| formula | theory | remark | Young's modulus [GPa] |
|---|---|---|---|
| amorphous Te48Si46Cu6 oxide | ML-r2SCAN+rVV10 | a learned potential made the glass | 53 |